Er6Ti16Ag7 in R-3m | ML-r2SCAN | bulk elastic modulus: 89 GPa
C<sub>7</sub>H<sub>5</sub>NTe<sub>5</sub>Ba in P-1 | ML-r2SCAN+rVV10 | bulk elastic modulus: 16 GPa
rubidium hexafluorosilicate in Fm-3m | ML-r2SCAN | bulk elastic modulus: 21 GPa
CsAuHg in C2/m | ML-r2SCAN | bulk elastic modulus: 18 GPa
MnVIrO<sub>7</sub> in P-1 | ML-r2SCAN+rVV10 | bulk elastic modulus: 71 GPa
SrRuSeO<sub>6</sub> in P312 | ML-r2SCAN | bulk elastic modulus: 108 GPa
Gd2Al6Ag2Sb4Te7 in P-1 | ML-r2SCAN+rVV10 | bulk elastic modulus: 42 GPa
CaSc2SnO6 in R3 | ML-r2SCAN | bulk elastic modulus: 159 GPa
Ca<sub>3</sub>NiC<sub>4</sub> in P2/m | ML-r2SCAN | bulk elastic modulus: 77 GPa
Cs<sub>5</sub>Ca<sub>2</sub>Cu<sub>3</sub>AgBi<sub>6</sub> in P-4m2 | ML-r2SCAN | bulk elastic modulus: 20 GPa
Cs<sub>2</sub>Zn<sub>2</sub>BeTe<sub>4</sub> in Pna2<sub>1</sub> | ML-r2SCAN | bulk elastic modulus: 24 GPa
LaScMn<sub>2</sub>Si<sub>2</sub> in P4mm | ML-r2SCAN | bulk elastic modulus: 77 GPa
Sr<sub>2</sub>IrSn<sub>2</sub> in C2/m | ML-r2SCAN | bulk elastic modulus: 51 GPa
Ba<sub>6</sub>Ga<sub>3</sub>Ge<sub>3</sub>Te<sub>16</sub>Se<sub>8</sub> in C2/m | ML-r2SCAN+D4 | bulk elastic modulus: 25 GPa
Hf<sub>2</sub>Ni<sub>9</sub>Ge in P4/mmm | ML-r2SCAN | bulk elastic modulus: 203 GPa
ordered Mg<sub>0.75</sub>Cd<sub>0.25</sub>Se in I-42m | ML-r2SCAN+rVV10 | bulk elastic modulus: 52 GPa